Estimated by a model fitted to DFT

According to ML-estimated DFT-HSE06, a Br–Mo defect pair (Br_O–Mo_Al) in sapphire (Al2O3) has a binding energy of the complex for Fermi level at the conduction band minimum (energy cost of separating the pair) of 1.66 eV.
According to ML-DFT-HSE06, a Mg–Mg defect pair (Mg_Ga–Mg_Ga) in zinc-blende GaSb [No. 216] has a binding energy of the complex for Fermi level in the middle of the gap (energy cost of separating the pair) of -0.24 eV.
According to ML-estimated DFT-HSE06, a Mn–F defect pair (Mn_Ti–F_i) in rutile (TiO2) has a binding energy of the complex for Fermi level at the host's own trapped hole's level (energy cost of separating the pair) of -0.09 eV.
At the estimated DFT-HSE06 level, a Ca–Cr defect pair (Ca_Ga–Cr_i) in monoclinic Ga2O3 shows a binding energy of the complex for Ca_Ga^- + Cr_i^3+ ⇌ (Ca_Ga–Cr_i)^2+ (energy cost of separating the pair) of 1.46 eV.
At the surrogate DFT-HSE06 level, a Li–vacancy defect pair (Li_Ga–V_Ga) in zinc-blende GaAs [No. 216] shows a binding energy of the complex for Li_Ga^0 + V_Ga^0 ⇌ (Li_Ga–V_Ga)^0 (energy cost of separating the pair) of 1.08 eV.
According to surrogate DFT-HSE06, a Lu–Cl defect pair (Lu_Mo–Cl_i) in molybdenite (MoS2) [No. 194] has a binding energy of the complex for Lu_Mo^- + Cl_i^0 ⇌ (Lu_Mo–Cl_i)^- (energy cost of separating the pair) of 0.46 eV.
According to surrogate DFT-HSE06, a Si–Ta defect pair (Si_Zr–Ta_Hf) in HfZrO4 [No. 7] (atomically ordered alloy) has a binding energy of the complex for Fermi level in the middle of the gap (energy cost of separating the pair) of 0.34 eV.
According to ML-estimated DFT-HSE06, an Ag–S defect pair (Ag_Si–S_Si) in diamond cubic Si [No. 227] has a binding energy of the complex for Fermi level in the middle of the gap (energy cost of separating the pair) of 2.09 eV.
According to estimated DFT-HSE06, substitutional Ba on the Si site adjacent to vanadium at an interstitial site in α-quartz SiO2 has a binding energy of the complex for Ba_Si^- + vanadium_i^2+ ⇌ (Ba_Si–vanadium_i)^+ (energy cost of separating the pair) of 3.82 eV.
According to ML-predicted DFT-HSE06, a Li–Mg defect pair (Li_Zr–Mg_Zr) in monoclinic ZrO2 [No. 14] has a binding energy of the complex for Li_Zr^0 + Mg_Zr^0 ⇌ (Li_Zr–Mg_Zr)^0 (energy cost of separating the pair) of 1.13 eV.
According to estimated DFT-HSE06, Sr on Ga's site next to interstitial N in wurtzite GaN [P63mc] has a binding energy of the complex for Sr_Ga^- + N_i^0 ⇌ (Sr_Ga–N_i)^- (energy cost of separating the pair) of 0.33 eV.
At the ML-DFT-HSE06 level, Se on N's site next to Sn on Al's site in wurtzite AlN [P63mc] shows a binding energy of the complex for Fermi level in the middle of the gap (energy cost of separating the pair) of -0.71 eV.
According to ML-predicted DFT-HSE06, a Cd–Sr defect pair (Cd_Si–Sr_Si) in beta-Si3N4 has a binding energy of the complex for Cd_Si^- + Sr_Si^- ⇌ (Cd_Si–Sr_Si)^2- (energy cost of separating the pair) of 0.59 eV.
According to ML-DFT-HSE06, a N–S defect pair (N_O–S_O) in InGaZnO4 [No. 10] (atomically ordered alloy) has a binding energy of the complex for N_O^4+ + S_O^+ ⇌ (N_O–S_O)^5+ (energy cost of separating the pair) of 0.25 eV.
According to ML-predicted DFT-HSE06, Sb on Sn's site next to interstitial C in rutile SnO2 [P42/mnm] has a binding energy of the complex for Fermi level at the valence band maximum (energy cost of separating the pair) of -1.57 eV.
According to ML-predicted DFT-HSE06, a Zr–Ni defect pair (Zr_Al–Ni_i) in rhombohedral LaAlO3 [No. 167] has a binding energy of the complex for Zr_Al^+ + Ni_i^0 ⇌ (Zr_Al–Ni_i)^+ (energy cost of separating the pair) of 0.24 eV.